Learned estimates of DFT results (not simulated directly)

formula, space group, functional, predicted minimum direct band gap [eV]
Mo4V2O17, P1, ML-DFT-r2SCAN, 1.89